Predictions of a model fitted to DFT for real and hypothetical materials (not simulated directly)

ML-r²SCAN+rVV10 gives Si3O4 in P21/c a phonon free energy F<sub>ph</sub>(298 K) of 76 meV per atom.
ML-r2SCAN predicts that C<sub>15</sub>H<sub>12</sub>O<sub>7</sub> in P-1 has a phonon free energy F<sub>ph</sub>(298 K) of 183 meV per atom.
ML-r²SCAN+rVV10 gives Sr<sub>3</sub>MnCu<sub>2</sub>Sn<sub>4</sub>P<sub>2</sub>S<sub>11</sub> in P1 a phonon free energy F<sub>ph</sub>(298 K) of -21 meV per atom.
ML-r2SCAN gives Mg<sub>2</sub>TiSiN<sub>4</sub> in Pmn2<sub>1</sub> a phonon free energy F<sub>ph</sub>(298 K) of 74 meV per atom.
ML-r²SCAN+U predicts that Ni<sub>3</sub>As<sub>2</sub>PtO<sub>9</sub> in P4/nnc has a phonon free energy F<sub>ph</sub>(298 K) of 47 meV per atom.
ML-r2SCAN gives Sr<sub>3</sub>NbN<sub>3</sub> in C2/m a phonon free energy F<sub>ph</sub>(298 K) of 5 meV per atom.
ML-r²SCAN+U gives Sr<sub>2</sub>LaCoO<sub>5</sub> in C2 a phonon free energy F<sub>ph</sub>(298 K) of 9 meV per atom.
ML-r2SCAN predicts that Co<sub>3</sub>MnS<sub>4</sub> in P-43m has a phonon free energy F<sub>ph</sub>(298 K) of 2 meV per atom.
ML-r2SCAN gives TbMnZn<sub>7</sub>Re<sub>2</sub> in R-3m a phonon free energy F<sub>ph</sub>(298 K) of -31 meV per atom.
ML-r2SCAN gives CaSc<sub>2</sub>SnO<sub>6</sub> in R3 a phonon free energy F<sub>ph</sub>(298 K) of 44 meV per atom.
ML-r2SCAN predicts that Sr3Nd4O9 in R3 has a phonon free energy F<sub>ph</sub>(298 K) of 5 meV per atom.
ML-r²SCAN+rVV10 gives Hf9Co2S17O4 in P21/c a phonon free energy F<sub>ph</sub>(298 K) of 6 meV per atom.